Rough figures, taken from calculations and perturbed at random.

The predicted binding energy of the complex (E_F at midgap, energy released on pairing) for a nearest-neighbor Mg_Ga–Se_As pair in zinc-blende gallium monoarsenide, using approximate HSE06 hybrid DFT, is about 0.7 eV.
Within approximate r2SCAN meta-GGA, the ΔG_seg at grain boundaries for Zn solute in Mo at 500 K comes to -0.56 eV.
The (+/2+) level relative to the valence band maximum for a nearest-neighbor C_O–Zn_Al pair in corundum (aluminum(III) oxide), according to approximate HSE06 hybrid DFT, is 3.4 eV.
With the approximate r2SCAN meta-GGA functional, the upper limit of the migration energy for three-dimensional diffusion for Na migration by the interstitial mechanism in YOF (R-3m, rhombohedral, charge +1) works out to about 3.30 eV.
For Mn hopping between interstitial positions in diamond-cubic elemental silicon (Fd-3m, +1 charge state, unpaired electrons: 4), we find the approximate r2SCAN meta-GGA E_mig for 3D diffusion to be 0.46 eV.
With approximate r2SCAN meta-GGA, the E_mig for 3D diffusion for vacancy-assisted diffusion of substitutional Ti on Au sites in fcc gold (Fm-3m) is about 1.01 eV.
For a nearest-neighbor F_O–Li_Be pair in wurtzite beryllium monoxide, the ΔE relative to the closest pair (lowest found, q = 0, d = 2.72 Å) at the approximate r2SCAN meta-GGA level of theory is 0.50 eV.
Modelling Hf hopping between interstitial positions in ordered zinc-blende GaInAs2 (P-4m2, +2 charge state) with approximate r2SCAN meta-GGA, one finds that the upper limit of the migration energy for three-dimensional diffusion is 1.3 eV.
